# Output of a DFT surrogate for materials that may not exist

We ran ML-r2SCAN+rVV10 on a-La$_{0.51}$Nb$_{0.28}$Ti$_{0.21}$O$_{1.89}$ (remark: a learned potential made the glass) and found that its mass density ρ$_{m}$ is 5.46 g cm⁻³.

When a-Si$_{0.66}$Sr$_{0.34}$O$_{1.66}$ is calculated with ML-r2SCAN meta-GGA (remark: a learned potential made the glass), the per-atom formation energy is -3.07 eV/atom.